Output of a DFT surrogate for known or invented materials (not simulated directly)

Calculations on the crystalline Ti3Mg–a-HfO2 interface with ML-DFT-r2SCAN (remark: a learned potential made the glass) yield an ideal work of separation with unrelaxed surfaces of 3.86 J/m^2.

Calculations on a Zr5LiBi3(21-30) slab in #193 with ML-DFT-r2SCAN yield a WF of 3.80 eV.